Estimated by a model fitted to DFT

- Fm-3m LuS(100) on Im-3m K(100): ML-predicted r2SCAN+rVV10 work of separation 0.3 J/m²
- Pm-3m Pd3Sn(100) on I4/mmm K2UO4(001): ML-predicted r2SCAN+rVV10 (remark: this method failed a lab check: work of separation) work of separation 0.63 J/m²
- TiO$_{2}$(112) [I4$_{1}$/amd] deposited on orthorhombic Gd$_{3}$NbO$_{7}$(010): ML-predicted r2SCAN+rVV10 work of separation 1.72 J/m²
- Ce(111) on TiSi2(111) (C49 structure): ML-predicted r2SCAN+rVV10 (remark: this method has passed no lab check, and failed one on pairs that react) work of separation 2.9 J/m²
- Pm-3n Nb3Te(111) on Pnma IrSi(010): ML-predicted r2SCAN+rVV10 work of separation 3.76 J/m²
- cubic SrTl(110) deposited on hexagonal perovskite Ba$_{5}$Ta$_{4}$O$_{15}$(0001): ML-predicted r2SCAN+rVV10 (remark: this method failed a lab check: work of separation) work of separation 0.73 J/m²
- cubic ZnS(100) deposited on orthorhombic perovskite NaMgF$_{3}$(010): ML-predicted r2SCAN+rVV10 work of separation 0.79 J/m²
- C2/m TaAs2(10-1) on Fm-3m NaH(100): ML-predicted r2SCAN+rVV10 (remark: this method failed a lab check: work of separation) work of separation 0.39 J/m²
- tetragonal PaAs$_{2}$(001) deposited on trigonal CaZn$_{2}$As$_{2}$(10-11): ML-predicted r2SCAN+rVV10 (remark: this method failed a lab check: work of separation) work of separation 0.88 J/m²
- tetragonal V$_{5}$Si$_{3}$(110) deposited on tetragonal SnO$_{2}$(100): ML-predicted r2SCAN+rVV10 (remark: this method failed a lab check: work of separation) work of separation 4.15 J/m²
- trigonal Ta$_{2}$C(10-10) deposited on CrB-type TaB(010): ML-predicted r2SCAN+rVV10 work of separation 6.29 J/m²
- cubic YP(100) deposited on tetragonal TiSb$_{2}$(110): ML-predicted r2SCAN+rVV10 work of separation 1.02 J/m²
- cubic LaNi$_{2}$(110) deposited on orthorhombic Sc$_{2}$Te$_{3}$(001): ML-predicted r2SCAN+rVV10 (remark: this method failed a lab check: work of separation) work of separation 1.7 J/m²
- orthorhombic ZrPtGe(101) deposited on cubic HfW$_{2}$(110): ML-predicted r2SCAN+rVV10 work of separation 4.27 J/m²
- delafossite PtCoO$_{2}$(0001) deposited on hexagonal perovskite Ba$_{5}$Nb$_{4}$O$_{15}$(0001): ML-predicted r2SCAN+rVV10 (remark: this method failed a lab check: work of separation) work of separation 1.93 J/m²
- Sc(0001) on KBr(110) (rock salt structure): ML-predicted r2SCAN+rVV10 (remark: this method failed a lab check: a work of adhesion's change between two substrates) work of separation 0.64 J/m²
- cubic TiC(100) deposited on cubic ZnSe(100): ML-predicted r2SCAN+rVV10 (remark: this method failed a lab check: work of separation) work of separation 0.75 J/m²
- cubic GaP(110) deposited on orthorhombic BaB$_{2}$Se$_{6}$(001): ML-predicted r2SCAN+rVV10 work of separation 0.29 J/m²
- P63/mmc Hf2S(10-10) on Fm-3m Ir(100): ML-predicted r2SCAN+rVV10 work of separation 4.55 J/m²
- bcc K(110) deposited on tetragonal CuAl$_{2}$(211): ML-predicted r2SCAN+rVV10 work of separation 0.97 J/m²
- Re(0001) on Pt-ended PtCoO2(0001) (delafossite structure): ML-predicted r2SCAN+rVV10 (remark: this method has passed no lab check, and failed one on pairs that react) work of separation 6.42 J/m²
- hexagonal Ru(0001) deposited on Chevrel-phase Mo$_{3}$Te$_{4}$(11-20): ML-predicted r2SCAN+rVV10 work of separation 2.37 J/m²
- TiSi$_{2}$(010) [Cmcm] deposited on anti-Ruddlesden-Popper Ca$_{4}$P$_{2}$O(001): ML-predicted r2SCAN+rVV10 (remark: this method failed a lab check: work of separation) work of separation 1.17 J/m²
- Ru(0001)/C-terminated Ti$_{3}$AlC(001): ML-predicted r2SCAN+rVV10 (remark: this method has passed no lab check, and failed one on pairs that react) work of separation 4.51 J/m²